# Machine-learning estimates for possibly hypothetical materials

Calculations on CeMg2O6Ti (R3) with ML-r²SCAN yield an average longitudinal optical (LO) phonon energy of 77.4 meV.

Calculations on Ho3AsO3 (C2/m) with ML-r²SCAN yield an average longitudinal optical (LO) phonon energy of 44.2 meV.